{"formula": "amorphous P13Al52Se35", "xc": "ML-r²SCAN+rVV10", "remark": "a learned potential made the glass", "dens. [g/cm^3]": 3.56}
{"formula": "amorphous Si56Al39B5 oxide", "xc": "ML-r²SCAN+rVV10", "remark": "a learned potential made the glass", "dens. [g/cm^3]": 2.43}
{"formula": "a-Ta₀.₄₅La₀.₄₄Hf₀.₁₁O₂", "xc": "ML-r²SCAN+rVV10", "remark": "a learned potential made the glass", "dens. [g/cm^3]": 7.43}
{"formula": "amorphous zirconium aluminum oxynitride (Al/(Zr+Al) = 0.37, N/(N+O) = 0.51)", "xc": "ML-r²SCAN+rVV10", "remark": "a learned potential made the glass", "dens. [g/cm^3]": 4.83}
{"formula": "a-W₀.₅₇In₀.₄₃Ox", "xc": "ML-r²SCAN+rVV10", "remark": "a learned potential made the glass", "dens. [g/cm^3]": 6.29}
{"formula": "a-Ta₀.₆₄Zn₀.₃₆O₁.₉₆", "xc": "ML-r²SCAN+rVV10", "remark": "a learned potential made the glass", "dens. [g/cm^3]": 7.31}
{"formula": "amorphous Si61Al25Au14 oxynitride with 48% N", "xc": "ML-r²SCAN+rVV10", "remark": "a learned potential made the glass", "dens. [g/cm^3]": 3.75}
{"formula": "a-Si₀.₅₁Zr₀.₂₆Na₀.₁₈B₀.₀₅O₁.₇", "xc": "ML-r²SCAN+rVV10", "remark": "a learned potential made the glass", "dens. [g/cm^3]": 3.08}
{"formula": "a-Sc₀.₅₆Si₀.₄₄O₁.₇₂", "xc": "ML-r²SCAN+rVV10", "remark": "a learned potential made the glass", "dens. [g/cm^3]": 3.13}
{"formula": "a-Te₀.₇₈Si₀.₂₂O₂", "xc": "ML-r²SCAN+rVV10", "remark": "a learned potential made the glass", "dens. [g/cm^3]": 5.00}
{"formula": "a-Si₀.₄₆Ta₀.₃₃Hf₀.₂₁O₂.₁₇", "xc": "ML-r²SCAN+rVV10", "remark": "a learned potential made the glass", "dens. [g/cm^3]": 5.31}
{"formula": "a-Ag₀.₃₉Ge₀.₆₁", "xc": "ML-r²SCAN+rVV10", "remark": "a learned potential made the glass", "dens. [g/cm^3]": 7.17}
{"formula": "amorphous Y44Cu31Ti25 oxide", "xc": "ML-r²SCAN+rVV10", "remark": "a learned potential made the glass", "dens. [g/cm^3]": 5.06}
{"formula": "amorphous Zn-Ge-W-O (cation ratio Zn:Ge:W = 76:19:5)", "xc": "ML-r²SCAN+rVV10", "remark": "a learned potential made the glass", "dens. [g/cm^3]": 5.47}
{"formula": "a-Pb₀.₉₅Ti₀.₀₅O₁.₀₅", "xc": "ML-r²SCAN+rVV10", "remark": "a learned potential made the glass", "dens. [g/cm^3]": 7.90}
{"formula": "a-Ta₀.₇₃La₀.₁₄Ge₀.₁₃O₂.₂₉", "xc": "ML-r²SCAN+rVV10", "remark": "a learned potential made the glass", "dens. [g/cm^3]": 7.05}
{"formula": "amorphous aluminum silicon oxynitride (Si/(Al+Si) = 0.37, N/(N+O) = 0.35)", "xc": "ML-r²SCAN+rVV10", "remark": "a learned potential made the glass", "dens. [g/cm^3]": 2.99}
{"formula": "a-Si₀.₄₁Sb₀.₁Se₀.₄₉", "xc": "ML-r²SCAN+rVV10", "remark": "a learned potential made the glass", "dens. [g/cm^3]": 3.60}
{"formula": "a-Ti₀.₈₆Sc₀.₁₄O₁.₉₃", "xc": "ML-r²SCAN+rVV10", "remark": "a learned potential made the glass", "dens. [g/cm^3]": 3.93}
{"formula": "amorphous Al71La17Mo12 oxide", "xc": "ML-r²SCAN+rVV10", "remark": "a learned potential made the glass", "dens. [g/cm^3]": 4.29}
{"formula": "amorphous In57Sn26Zn9W8 oxide", "xc": "ML-r²SCAN+rVV10", "remark": "a learned potential made the glass", "dens. [g/cm^3]": 6.78}
{"formula": "amorphous Fe74Co9Mg17", "xc": "ML-r²SCAN", "remark": "a learned potential made the glass", "dens. [g/cm^3]": 6.47}
{"formula": "amorphous Ge36Te46Se18", "xc": "ML-r²SCAN+rVV10", "remark": "a learned potential made the glass", "dens. [g/cm^3]": 5.12}
{"formula": "Fe₀.₆₉Ta₀.₀₃W₀.₀₃B₀.₂₅ metallic glass", "xc": "ML-r²SCAN", "remark": "a learned potential made the glass", "dens. [g/cm^3]": 8.29}
{"formula": "a-As₀.₂₃Te₀.₁₅Se₀.₆₂", "xc": "ML-r²SCAN+rVV10", "remark": "a learned potential made the glass", "dens. [g/cm^3]": 4.62}
{"formula": "a-Si₀.₄₆Lu₀.₂₃B₀.₁₉W₀.₁₂O₁.₉₁", "xc": "ML-r²SCAN+rVV10", "remark": "a learned potential made the glass", "dens. [g/cm^3]": 4.31}
{"formula": "a-In₀.₆₂Ti₀.₂₁P₀.₁₇O₁.₇₈", "xc": "ML-r²SCAN+rVV10", "remark": "a learned potential made the glass", "dens. [g/cm^3]": 5.54}
{"formula": "amorphous Zr66Al27Y7 oxide", "xc": "ML-r²SCAN+rVV10", "remark": "a learned potential made the glass", "dens. [g/cm^3]": 4.98}
{"formula": "a-Si₀.₆₃Ge₀.₂₆Zr₀.₁₁O₂", "xc": "ML-r²SCAN+rVV10", "remark": "a learned potential made the glass", "dens. [g/cm^3]": 2.86}
{"formula": "Y₀.₆₆Si₀.₂₈P₀.₀₆ metallic glass", "xc": "ML-r²SCAN", "remark": "a learned potential made the glass", "dens. [g/cm^3]": 4.36}
{"formula": "amorphous Sb13Se72In15", "xc": "ML-r²SCAN+rVV10", "remark": "a learned potential made the glass", "dens. [g/cm^3]": 5.08}
{"formula": "Fe₀.₇₉Hf₀.₀₅B₀.₁₆ metallic glass", "xc": "ML-r²SCAN", "remark": "a learned potential made the glass", "dens. [g/cm^3]": 8.06}